Surrogate-model predictions

We ran estimated hybrid DFT (HSE06) on a niobium–chromium defect pair (Nb_Hf–Cr_i) in ferroelectric orthorhombic hafnium oxide (remark: shallow levels aren't counted) and found that its transition level below conduction band (+2/+1) is 2.72 eV.
When Fe on Si's site next to interstitial K in 3C-SiC [F-43m] is calculated with surrogate hybrid DFT (HSE06), the binding energy (positive if they attract) (Fermi level at mid-gap) is 0.34 eV.
We ran ML-hybrid DFT (HSE06) on an arsenic–sulfur defect pair (As_O–S_O) in bixbyite indium oxide [Ia-3] and found that its binding energy (positive if they attract) (As_O(-1) + S_O(0) → As_O–S_O(-1)) is 0.35 eV.
When Ta on Ga's site next to Zr on Ga's site in wurtzite GaN [P63mc] is calculated with ML-hybrid DFT (HSE06) (remark: shallow levels aren't counted), the transition level above valence band (+3/+2) is 1.96 eV.
We ran ML-predicted hybrid DFT (HSE06) on interstitial K next to interstitial Li in α-quartz SiO2 [P3221] and found that its binding energy (positive if they attract) (K_i(+1) + Li_i(+1) → K_i–Li_i(+2)) is -1.02 eV.
We ran surrogate hybrid DFT (HSE06) on a vacancy–carbon defect pair (V_O–C_i) in θ-alumina (remark: shallow levels aren't counted) and found that its transition level above valence band (+3/+2) is 0.99 eV.
When Au migration by the interstitial mechanism in HfZrO4 [Pc] (ordered ferroelectric, charge +1) is calculated with ML-predicted DFT (r2SCAN), the migration barrier is 1.19 eV.
We ran estimated hybrid DFT (HSE06) on a nitrogen–iron defect pair (N_O–Fe_i) in rock salt magnesium oxide and found that its binding energy (positive if they attract) (N_O(0) + Fe_i(+2) → N_O–Fe_i(+2)) is 1.69 eV.
When a phosphorus–chromium defect pair (P_C–Cr_i) in cubic diamond (carbon) is calculated with ML-hybrid DFT (HSE06) (remark: shallow levels aren't counted), the transition level above valence band (+3/+2) is 0.69 eV.
When a vacancy–beryllium defect pair (V_Ge–Be_i) in argutite (germanium dioxide) is calculated with ML-hybrid DFT (HSE06) (remark: shallow levels aren't counted), the transition level above valence band (-1/-2) is 1.74 eV.
When an oxygen–beryllium defect pair (O_N–Be_i) in h-boron nitride is calculated with ML-estimated hybrid DFT (HSE06), the binding energy (positive if they attract) (O_N(+1) + Be_i(0) → O_N–Be_i(+1)) is 0.74 eV.
When a fluorine–nickel defect pair (F_i–Ni_i) in monoclinic gallium oxide is calculated with ML-predicted hybrid DFT (HSE06) (remark: shallow levels aren't counted), the transition level above valence band (+1/0) is 2.94 eV.
When diffusion of interstitial chromium in monoclinic zirconia (neutral charge state) is calculated with ML-estimated hybrid DFT (HSE06), the migration barrier is 2.46 eV.
We ran surrogate hybrid DFT (HSE06) on an aluminum–vacancy defect pair (Al_Ga–V_Ga) in zinc blende gallium arsenide (remark: shallow levels aren't counted) and found that its transition level above valence band (0/-1) is 0.24 eV.
When Ta migration by the vacancy mechanism in Si [Fd-3m] (diamond-cubic, on Si's site, paired with a vacancy of Si, charge -2) is calculated with estimated hybrid DFT (HSE06), the migration barrier is 1.96 eV.
When O on Ge's site next to Si on Ge's site in diamond-cubic Ge [Fd-3m] is calculated with ML-estimated hybrid DFT (HSE06) (remark: shallow levels aren't counted), the transition level below conduction band (+1/0) is 0.53 eV.
We ran surrogate hybrid DFT (HSE06) on a carbon–cobalt defect pair (C_S–Co_i) in molybdenite (molybdenum disulfide) [P6_3/mmc] (remark: shallow levels aren't counted) and found that its transition level above valence band (0/-1) is 0.78 eV.
When a magnesium–cobalt defect pair (Mg_Al–Co_i) in wurtzite aluminum nitride [P6_3mc] is calculated with surrogate hybrid DFT (HSE06), the binding energy (positive if they attract) (Mg_Al(-1) + Co_i(0) → Mg_Al–Co_i(-1)) is 0.35 eV.
When a boron–vacancy defect pair (B_Ca–V_Ca) in cubic calcium fluoride is calculated with ML-estimated hybrid DFT (HSE06) (remark: shallow levels aren't counted), the transition level above valence band (-1/-3) is 8.31 eV.
We ran ML-estimated DFT (r2SCAN) on diffusion of interstitial palladium in bulk 2H-tungsten disulfide (1+ charge state) and found that its migration barrier is 0.71 eV.
When Mg on Ga's site next to Si on In's site in InGaZnO4 [P2/m] (an ordered alloy) is calculated with estimated hybrid DFT (HSE06), the binding energy (positive if they attract) (between neutral defects) is 3.05 eV.
When a tin–oxygen defect pair (Sn_Ge–O_i) in zinc blende SiGe (an ordered alloy) is calculated with surrogate hybrid DFT (HSE06), the binding energy (positive if they attract) (between neutral defects) is 0.02 eV.
When diffusion of interstitial sulfur in zinc blende aluminum arsenide (2- charge state) is calculated with ML-hybrid DFT (HSE06), the migration barrier is 1.31 eV.
We ran surrogate hybrid DFT (HSE06) on Zn migration by the interstitial mechanism in Si3N4 [P63/m] (β-phase, charge +2) and found that its migration barrier is 0.07 eV.